Rough figures, taken from calculations and perturbed at random

[approximate DFT (r2SCAN)] N₄Si₃ (space group P6₃/m), Liᵢ migration, β-phase, singly positive: energy barrier for migration along [0 0 1] = 0.32 eV
[approximate hybrid DFT (HSE06)] w-AlN, complex formed by a scandium substitutional on aluminum and a scandium substitutional on aluminum: binding energy (Sc_Al× + Sc_Al× + e⁻ ⇌ (Sc_Al-Sc_Al)′, energy released on pairing) = 0.89 eV
[approximate hybrid DFT (HSE06)] monoclinic O₂Zr, complex formed by a magnesium substitutional on zirconium and a scandium substitutional on zirconium: binding energy (Fermi energy at the conduction band edge, energy released on pairing) = -0.41 eV
[approximate hybrid DFT (HSE06)] HfZrO4 (space group Pc), Ta on Hf's site next to a vacancy of O, an ordered alloy: acceptor level (0/1−) above Ev = 4.54 eV
[approximate hybrid DFT (HSE06)] ZB InP, complex formed by an oxygen substitutional on phosphorus and an oxygen substitutional on phosphorus: binding energy (O_P• + O_P• ⇌ (O_P-O_P)••, energy released on pairing) = -0.06 eV
[approximate hybrid DFT (HSE06)] C (space group Fd-3m), magnesium-vacancy complex (remark: Mg_C–v_C(-3) may not be converged; Mg_C–v_C(-4) may not be converged): transition level (3−/4−) below Ec = 0.19 eV
[approximate hybrid DFT (HSE06)] ferroelectric orthorhombic HfO₂, complex formed by a nitrogen substitutional on oxygen and a tantalum substitutional on hafnium (remark: the host may rearrange around N_O–Ta_Hf(+6); N_O–Ta_Hf(+6) may not be converged; the host may rearrange around N_O(+5); N_O(+5) may not be converged): binding energy (N_O••••• + Ta_Hf• ⇌ (N_O-Ta_Hf)••••••, energy released on pairing) = -0.47 eV
[approximate hybrid DFT (HSE06)] 4H-CSi, complex formed by a scandium substitutional on silicon and a silicon-on-carbon antisite: binding energy (Sc_Si× + Si_C× ⇌ (Sc_Si-Si_C)×, energy released on pairing) = 0.59 eV
[approximate hybrid DFT (HSE06)] diamond cubic Si, complex formed by a bismuth substitutional and a carbon substitutional: donor level (1+/0) above Ev = 0.21 eV
[approximate hybrid DFT (HSE06)] sinoite (N₂OSi₂), complex formed by a boron substitutional on silicon and a boron substitutional on silicon (remark: the host may rearrange around B_Si–B_Si(+1); the host may rearrange around B_Si–B_Si(0)): donor level (1+/0) above Ev = 0.74 eV
[approximate DFT (r2SCAN)] CaF₂ (space group Fm-3m), Pdᵢ migration, fluorite-type, doubly positive, unpaired electrons: 2 (remark: r2SCAN's barrier changed by -0.37 eV from the smaller supercell to the larger, so it may not be converged in the cell's size): 3D migration barrier = 2.09 eV
[approximate DFT (r2SCAN)] Al₂O₃ (space group C2/m), Vac_Al-mediated Y_Al diffusion, θ-phase, triply negative: energy barrier for migration along [0 1 0] = 3.48 eV
[approximate hybrid DFT (HSE06)] InGaZnO4 (space group P2/m), N on O's site next to a vacancy of Ga, an ordered alloy (remark: the host may rearrange around N_O–v_Ga(+2); the host may rearrange around N_O–v_Ga(+1)): double donor level (2+/1+) above Ev = 2.21 eV
[approximate hybrid DFT (HSE06)] bixbyite In₂O₃ (space group Ia-3), complex formed by a molybdenum substitutional on indium and a zinc substitutional on indium: binding energy (neutral pair from neutral constituents, energy released on pairing) = 2.58 eV
[approximate hybrid DFT (HSE06)] FOY (space group R-3m), Vac_Y-mediated Ti_Y diffusion, rhombohedral, doubly negative (remark: In r2SCAN the search met a form with two or more host atoms on other elements' sites, 2.3 eV under the path's top; The lowest form's or the saddle's largest moves, in the smaller cell and then in HSE06, add up to over 0.8 Å, so HSE06's value is less sure): E_mig within the (0 0 1) plane = 3.39 eV
[approximate DFT (r2SCAN)] BN (space group F-43m), C migration by the interstitial mechanism, zinc-blende, charge 0: 3D migration barrier = 1.32 eV
[approximate hybrid DFT (HSE06)] wurtzite GaN, complex formed by a gallium vacancy defect and interstitial fluorine (remark: v_Ga–F_i(0) can rearrange into a lower defect; v_Ga–F_i can rearrange into a lower defect): acceptor level (0/1−) above Ev = 1.71 eV
[approximate hybrid DFT (HSE06)] beta-Ga2O3 (space group C2/m), Be on Ga's site next to Be on Ga's site: double acceptor level (1−/2−) above Ev = 0.96 eV
[approximate DFT (r2SCAN)] O₂Si (space group P3₂21), Geᵢ migration, α-quartz, doubly positive: energy barrier for migration along [0 0 1] = 0.45 eV
[approximate hybrid DFT (HSE06)] diamond-cubic Ge, complex formed by a monovacancy and interstitial fluorine: binding energy (Vac_Ge× + Fᵢ• ⇌ (Vac_Ge-Fᵢ)•, energy released on pairing) = 2.01 eV
[approximate hybrid DFT (HSE06)] rutile GeO₂ (space group P4₂/mnm), complex formed by an arsenic substitutional on germanium and an oxygen vacancy defect: transition level (1+/1−) above Ev = 3.8 eV
[approximate hybrid DFT (HSE06)] CuAu-type As₂GaIn, complex formed by a beryllium substitutional on gallium and an indium vacancy defect, long-range-ordered alloy (remark: Be_Ga–v_In(0) can rearrange into a lower defect; the host may rearrange around Be_Ga–v_In(0); Be_Ga–v_In can rearrange into a lower defect; v_In can rearrange into a lower defect): binding energy (Be_Ga′ + Vac_In× + h⁺ ⇌ (Be_Ga-Vac_In)×, energy released on pairing) = 0.89 eV
[approximate DFT (r2SCAN)] O₂Sn (space group P4₂/mnm), Vac_Sn-mediated Al_Sn diffusion, rutile, net charge -5 (remark: The guest and the vacancy have formal charges of one sign, so they may repel, and be kept together only by the definition): 3D migration barrier = 1.9 eV
[approximate hybrid DFT (HSE06)] zircon-type O₄SiZr, complex formed by a fluorine substitutional on oxygen and a nitrogen substitutional on oxygen: donor level (1+/0) below Ec = 3.95 eV
[approximate hybrid DFT (HSE06)] O₂Ti (space group P4₂/mnm), Bᵢ migration, rutile, triply positive: energy barrier for migration along [0 0 1] = 0.46 eV
[approximate hybrid DFT (HSE06)] tetragonal SrTiO3 (space group I4/mcm), Mg on Ti's site next to Mg on Ti's site (remark: sensitive to the host's soft mode; the perfect host can distort, which the reference lacks; the host may rearrange around Mg_Ti–Mg_Ti(0); the host may rearrange around Mg_Ti(0)): binding energy (neutral pair from neutral constituents, energy released on pairing) = -0.14 eV
[approximate DFT (r2SCAN)] Mo (space group Im-3m), Nᵢ migration, bcc: 3D migration barrier = 0.86 eV
[approximate hybrid DFT (HSE06)] hafnon (HfO₄Si), complex formed by an aluminum substitutional on silicon and a fluorine substitutional on oxygen (remark: Al_Si–F_O(-2) has rearranged away from the named sites; the host may rearrange around Al_Si–F_O(-2)): transition level (0/2−) below Ec = 0.6 eV
[approximate hybrid DFT (HSE06)] alpha-OSn, complex formed by a fluorine substitutional on oxygen and an oxygen vacancy defect: binding energy (F_O• + Vac_O•• ⇌ (F_O-Vac_O)•••, energy released on pairing) = -0.14 eV
[approximate hybrid DFT (HSE06)] cubic AsGa, complex formed by a carbon substitutional on arsenic and a gallium vacancy defect (remark: C_As–v_Ga can rearrange into a lower defect; v_Ga can rearrange into a lower defect): binding energy (C_As′ + Vac_Ga′′ ⇌ (C_As-Vac_Ga)′′′, energy released on pairing) = -0.35 eV